Surrogate-model predictions

| Formula | Space group | Case | Functional | Remark | Result |
|---|---|---|---|---|---|
| corundum (Al2O3) | - | nearest-neighbour configuration of substitutional Sr on the Al site and the C_O substitutional defect | ML-estimated HSE06 | - | binding energy (positive if they attract) (C_O(+6) + Sr_Al(-1) → C_O–Sr_Al(+5)) 5.31 eV |
| diamond-cubic Ge | Fd-3m | carbon substituting for germanium next to a nitrogen interstitial | ML-predicted HSE06 | shallow levels aren't counted | 0/-1 ionization level above the VBM 0.57 eV |
| wurtzite GaN | P63mc | nearest-neighbor pair of an extra, interstitial Li atom and Cl at a N site | ML-HSE06 | - | pair binding energy (Cl_N(+2) + Li_i(+1) → Cl_N–Li_i(+3)) -0.85 eV |
| bulk hexagonal BN | - | N on the B sublattice and P occupying one B site on neighbouring sites | surrogate HSE06 | - | binding energy (positive if they attract) (between neutral defects) 1.28 eV |
| zircon, ZrSiO4 | - | nearest-neighbor pair of an extra, interstitial Cl atom and a Sc_Zr substitution | estimated HSE06 | shallow levels aren't counted | location of ε(-1/-2) above the valence band edge 4.4 eV |
| monoclinic HfO2 | P21/c | Mo_Hf-Y_Hf pair | ML-HSE06 | - | charge-conserving binding energy for Mo_Hf(+1) + Y_Hf(-1) → Mo_Hf–Y_Hf(0) 0.31 eV |
| ZnO | P63mc | B hopping via vacancies, wurtzite, on Zn's site, paired with a vacancy of Zn, charge -1 | ML-predicted HSE06 | - | activation energy for migration 1.91 eV |
| 4H-SiC | P63mc | La on Si's site next to interstitial Cr | estimated HSE06 | shallow levels aren't counted | position of the 0/-1 level above the VBM 2.97 eV |
| cubic GaP | - | complex of a Hf_Ga substitution and S on the P site | estimated HSE06 | - | complex binding energy for total charge +2 -0.41 eV |
| diamond | - | first-neighbour pair formed by a single Be interstitial and Re on the C sublattice | estimated HSE06 | - | neutral complex dissociation energy 1.99 eV |
| zinc-blende SiGe | F-43m | Al_Si-B_Si complex, an ordered alloy | ML-predicted HSE06 | - | energy gain upon Al_Si(-1) + B_Si(-1) → Al_Si–B_Si(-2) -0.28 eV |
| ZnSe | F-43m | mobile interstitial La [+3], zinc-blende | ML-HSE06 | - | diffusion barrier 1.3 eV |
| 2H-WS2 | P63/mmc | complex of the Zr-on-W substitution and the Cu interstitial at nearest-neighbour separation | ML-HSE06 | - | fixed-charge binding energy (q = -1) 1.26 eV |
| bixbyite Sc2O3 | - | complex of O replacing a Sc atom and a Cr_i interstitial | ML-estimated HSE06 | - | binding energy (positive if they attract) (O_Sc(-2) + Cr_i(+1) → O_Sc–Cr_i(-1)) 3.42 eV |
| hexagonal La2O3 | - | substitutional Si on the La site paired with the Cl-on-O substitution at nearest-neighbour distance | ML-estimated HSE06 | - | binding energy (positive if they attract) (Cl_O(+3) + Si_La(+1) → Cl_O–Si_La(+4)) 0.72 eV |
| zinc-blende AlAs | - | nearest-neighbour pair of substitutional Mg on the Al site and one F atom in an interstitial position | ML-estimated HSE06 | - | binding energy of the neutral pair 1.63 eV |